compound	method	remark	valence offset (film less substrate) [eV]
RbTbS₂(0001) (R3̄m)/MoTe₂(0001) (P6₃/mmc) stack	ML-r2SCAN+rVV10 with HSE06 band edges	4f levels left out	0.7
CaCd₂Sb₂(0001) (P3̄m1)/RbBr(100) (Fm3̄m) stack	ML-r2SCAN+rVV10 with HSE06 band edges	-	3.5
Pnma SrCaSi(100) on Pm-3m BaSnO3(110), fit 3	ML-r2SCAN+rVV10 with HSE06 band edges	-	3.0
RbErO₂(0001) (R3̄m)/V₂O₅(001) (P2₁/m) stack	ML-r2SCAN+rVV10 with HSE06 band edges	4f levels left out	1.8
LiBr(100) (Fm3̄m)/AgI(110) (F4̄3m) stack	ML-r2SCAN+rVV10 with HSE06 band edges	-	-1.2
P-42m AgIn5Se8(001) on P21/c TaON(100)	ML-r2SCAN+rVV10 with HSE06 band edges	-	1.8
Fm-3m BaSe(100) on Ibam Ba2ZnSb2(010)	ML-r2SCAN+rVV10 with HSE06 band edges	-	-1.9
Pr₂O₃(011̄1) (P3̄m1)/MoSe₂(0001) (P6₃/mmc) stack	ML-r2SCAN+rVV10 with HSE06 band edges	4f levels left out	-1.1
PtP₂(100) (Pa3̄)/ZnTe(100) (F4̄3m) stack	ML-r2SCAN+rVV10 with HSE06 band edges	-	-0.1
Sr₃GeO(100) (Pnma)/In₂O₃(110) (Ia3̄) stack	ML-r2SCAN+rVV10 with HSE06 band edges	-	3.2
R-3c Cr2O3(0001) on P-3m1 BaMg2Sb2(0001)	ML-r2SCAN+rVV10 with HSE06 band edges	-	-2.7
R-3m Ca2AsI(10-11) on Pnma YScO3(100)	ML-r2SCAN+rVV10 with HSE06 band edges	-	2.8
Fm-3m CaF2(110) on Fm-3m LuN(100)	ML-r2SCAN+rVV10 with HSE06 band edges	-	-6.0
AuBr(001) (P4₂/ncm)/ZnSnF₆(112̄0) (R3̄) stack	ML-r2SCAN+rVV10 with HSE06 band edges	-	5.4
GaAs(110) (F4̄3m)/SnS₂(0001) (P3̄m1) stack	ML-r2SCAN+rVV10 with HSE06 band edges	-	1.9
I4/mmm Ba2HfS4(001) on Fm-3m CdO(100)	ML-r2SCAN+rVV10 with HSE06 band edges	-	0.5